Estimates for ideal, clean interfaces

formula & method & remark & result \\
\hline
Nb$_5$Se$_4$(110) on TiSe(10$\bar{1}$0) & ML-r2SCAN+rVV10 & - & work of separation (WoS) 1.15 J/m² \\
LaPt$_2$(111) on Pd$_7$Se$_2$(100) & ML-r2SCAN+rVV10 & - & work of separation (WoS) 3.56 J/m² \\
BeTe(110) on CaHBr(001) & ML-r2SCAN+rVV10 & - & work of separation (WoS) 0.18 J/m² \\
R-3m Ti5Al2C3(0001) on Fm-3m Mg2Sn(111) & ML-r2SCAN+rVV10 & this method failed a lab check: work of separation & work of separation (WoS) 2.05 J/m² \\
P63/mmc Ti2AlC(0001) on Immm Nb3B4(001) & ML-r2SCAN+rVV10 & - & work of separation (WoS) 4.01 J/m² \\
Cu3Au(111) on HfO2(101) (tetragonal zirconia structure) & ML-r2SCAN+rVV10 & this method failed a lab check: a work of adhesion's change between two substrates & interfacial cleavage energy 0.83 J/m² \\
HfS$_3$(001) on Sr$_3$Ti$_2$O$_7$(001) & ML-r2SCAN+rVV10 & - & work of separation (WoS) 0.39 J/m² \\
C2/m Ni3Sn4(20-1) on P63/mmc PtSb(10-11) & ML-r2SCAN+rVV10 & - & work of separation (WoS) 2.35 J/m² \\